Estimated by a model fitted to DFT

The Fe(Hf)-B(Hf) complex in monoclinic HfO2 was studied in ML-predicted HSE06 (remark: shallow levels aren't counted), where its (-/2-) double acceptor level above the valence band equals 1.53 eV.